Machine-learning estimates, not calculations

formula  method  remark  work of interfacial separation per unit area [J/m^2]
Au(001) deposited on B-terminated aluminium diboride-structured ZrB2(0001)  surrogate r2SCAN+rVV10  this method has passed no lab check, and failed one on pairs that react  3.06